Estimated by a model fitted to DFT

{"formula": "SiC", "case": "In_int [+1], 3C", "xc": "surrogate r2SCAN", "migration barrier [eV]": 2.14}